These calculated values have been blurred a little, so none is exact

{"compound": "4H-SiC", "system": "vacancy of C next to a vacancy of C", "method": "approximate HSE06", "location of ε(+3/+2) above the valence band edge [eV]": 0.73}